Machine-learning estimates, not calculations

I-42m Cu2HgSiTe4(001) on Fm-3m K2S(111) was studied in surrogate r2SCAN+rVV10, where its work of separation per unit area equals 0.5 J/m².
Within surrogate r2SCAN+rVV10, a film of PtGe (001) [Pnma] on TmOI (001) [P4/nmm] (remark: this method failed a lab check: work of separation) is found to have a work of separation per unit area of 0.4 J/m².
Within surrogate r2SCAN+rVV10, a film of MoP (0001) [P-6m2] on BaBiO<sub>3</sub> (111) [C2/m] (remark: this method failed a lab check: work of separation) is found to have a work of separation per unit area of 3.6 J/m².
the HfSi (210)–TiAl (101) interface was studied in surrogate r2SCAN+rVV10 (remark: this method has passed no lab check, and failed one on pairs that react), where its interface separation energy equals 3 J/m².
a film of HfN (100) [Fm-3m] on Y<sub>2</sub>C (0001) [R-3m] was studied in surrogate r2SCAN+rVV10, where its work of separation per unit area equals 1.8 J/m².
a film of VIr<sub>3</sub> (110) [Pm-3m] on Cr (110) [Im-3m] was studied in surrogate r2SCAN+rVV10, where its work of separation per unit area equals 5.5 J/m².
Within surrogate r2SCAN+rVV10, Im-3m Mo(111) on Fm-3m Yb(100) is found to have a work of separation per unit area of 2.7 J/m².
I4/mmm NbGa3(112) on Fm-3m CoSi2(110) was studied in surrogate r2SCAN+rVV10, where its work of separation per unit area equals 2.8 J/m².
a film of BaHCl (001) [P4/nmm] on RuAs<sub>2</sub> (010) [Pnnm] was studied in surrogate r2SCAN+rVV10, where its work of separation per unit area equals 0.3 J/m².
Within surrogate r2SCAN+rVV10, a film of TaB (010) [Cmcm] on Nb<sub>4</sub>N<sub>5</sub> (100) [I4/m] is found to have a work of separation per unit area of 3.5 J/m².
P63/mmc Ti3SiC2(0001) on P63/mcm Ta5N6(0001) was studied in surrogate r2SCAN+rVV10, where its work of separation per unit area equals 3.3 J/m².
a film of FeF<sub>2</sub> (101) [P4<sub>2</sub>/mnm] on BeO<sub>2</sub>H<sub>2</sub> (011) [P2<sub>1</sub>2<sub>1</sub>2<sub>1</sub>] was studied in surrogate r2SCAN+rVV10, where its work of separation per unit area equals 0.9 J/m².
a film of PbS (100) [Fm-3m] on NaTlO<sub>2</sub> (10-14) [R-3m] was studied in surrogate r2SCAN+rVV10, where its work of separation per unit area equals 0.5 J/m².
Within surrogate r2SCAN+rVV10, a film of SrTiO<sub>3</sub> (100) [Pm-3m] on LaN (100) [Fm-3m] is found to have a work of separation per unit area of 3.4 J/m².
Within surrogate r2SCAN+rVV10, a film of InGaSb<sub>2</sub> (100) [P-4m2] [zincblende (110)] on AgCd<sub>2</sub>GaS<sub>4</sub> (100) [Pmn2<sub>1</sub>] is found to have a work of separation per unit area of 0.6 J/m².
Within surrogate r2SCAN+rVV10, a film of MgB<sub>2</sub> (0001) [P6/mmm] on KYS<sub>2</sub> (0001) [R-3m] (remark: this method failed a lab check: work of separation) is found to have a work of separation per unit area of 0.6 J/m².